Predictions of a model fitted to DFT for possibly hypothetical materials (not first-principles results)

When TaMnInSn (R-3m) is calculated with ML-DFT-r2SCAN, the predicted band-gap energy (incl. SOC) is 0.00 eV.

When CsPO3 (R3m) is calculated with ML-DFT-r2SCAN, the real part of the refractive index is 1.518.

We ran ML-r²SCAN+U on Cs4Ni3F10 (Cmce) and found that its hole effective mass along c is 29.5 m_e.

When the neutral V_{Nb} defect in BNbSe4 (C2/m) (Nb-rich growth conditions) is calculated with ML-DFT-r2SCAN, the energy of formation with atoms fixed at their unrelaxed positions is 6.3 eV.

When Mg2B (Im-3) is calculated with ML-DFT-r2SCAN, the atomic volume is 16.0 Å^3/atom.

We ran ML-DFT-r2SCAN on Ca3Ga4Ge6 (I4/mmm) and found that its figure of merit ρλ along the optimal transport axis is 17.3 ×10⁻¹⁶ Ω m².

When Pd4BiGa (Pmm2) is calculated with ML-DFT-r2SCAN, the interband ε2 at 1 eV is 37.7.

We ran ML-DFT-r2SCAN on ZrMo3Ge4 (Pmm2) and found that its K is 180 GPa.